Approximate values from a learned model for possibly hypothetical materials (not calculations):

Y$_2$Cu$_2$Ga$_3$ (Cmcm, no. 63), neutral yttrium vacancy (V$_{Y}$), under yttrium-rich conditions by ML-DFT (r2SCAN) → energy of formation 3.5 eV
largely disordered TaFe in contact with amorphous Al$_2$O$_3$ by ML-DFT (r2SCAN) (remark: a learned potential made the glass; this method failed a lab check) → effective workfunction Φ$_{eff}$ 4.0 eV
Br in Ni at 800 K by ML-DFT (r2SCAN) → grain boundary segregation free energy -1.2 eV
β-AlGaO3/β-Al0.75In0.5Ga0.75O3 on β-Ga2O3(010) by an ML model of a dielectric-dependent hybrid with spin–orbit coupling (remark: this method failed a lab check) → valence band offset (β-AlGaO$_3$ relative to β-Al$_{0.75}$In$_{0.5}$Ga$_{0.75}$O$_3$) 0.0 eV
a-Ge–As–Se (33 at.% Ge, 35 at.% As and 32 at.% Se) by ML-DFT (r2SCAN) (remark: a learned potential made the glass) → static relative permittivity 16
Cs$_2$RbYH$_6$ (P1, no. 1) by ML-DFT (r2SCAN) → hole effective mass 2.0 m_0
NaSbO$_3$/K$_{0.5}$Ag$_{0.5}$TaO$_3$ interface, coherently strained to (001)-oriented SrTiO$_3$ by an ML model of a dielectric-dependent hybrid with spin–orbit coupling (remark: this method failed a lab check) → valence band offset (NaSbO$_3$ relative to K$_{0.5}$Ag$_{0.5}$TaO$_3$) -1.1 eV
Pt$_3$Sn(111)/monolayer InSe junction by ML-r2SCAN+rVV10 → unrelaxed work of separation W$_{sep}$ 0.6 J/m2
Ca$_9$V$_2$FeO$_{18}$ (I$\bar{4}$, no. 82) by ML-DFT (r2SCAN) (remark: without LO-TO splitting) → ω$_{max}$(Γ) 869 cm⁻¹
Ca$_2$YbRuO$_6$ (010) (P2$_1$/c, no. 14) by ML-DFT (r2SCAN) → E$_{vac}$ − E$_{VBM}$ 5.4 eV
Mg$_3$ScN$_3$ (Pnma, no. 62), nitrogen-on-scandium antisite (N$_{Sc}$), at the allowed chemical potentials that minimize its formation energy by ML-r2SCAN with HSE06 band edges (remark: further charges may be stable) → E$_{form}$ (E$_F$ at midgap) 5.8 eV
HfCr$_2$O$_8$ (121) (P2/c, no. 13) by ML-DFT (r2SCAN) → E$_{vac}$ − E$_{VBM}$ 8.4 eV
Ca contact to In$_2$AsP(001) by ML-DFT (r2SCAN) → interfacial energy per unit area (γ$_{int}$) -3.5 J/m2
Cs$_2$SnTeS$_2$ (Cmcm, no. 63) by ML-r2SCAN+rVV10 → effective mass of electrons 0.6 m_0
NBT (12$\bar{3}$2) (R3, no. 146) by ML-r2SCAN+U → E$_{vac}$ − E$_{VBM}$ 6.2 eV
MgZnO (Mg fraction 0.0625)/GaN interface, coherently strained to (0001)-oriented Al$_{0.0625}$Ga$_{0.9375}$N by ML-HSE06 with spin–orbit coupling (remark: this method failed a lab check) → valence band offset (Mg$_{0.0625}$Zn$_{0.9375}$O relative to GaN) 0.1 eV